At the ML-r2SCAN+rVV10 level, Ag3AsS4 (P-43n) (remark: without LO-TO splitting) shows a highest Γ-point phonon frequency of 385 cm-1.
At the ML-r²SCAN level, LaAlTeO6 (P21/c) (remark: without LO-TO splitting) shows a highest Γ-point phonon frequency of 794 cm-1.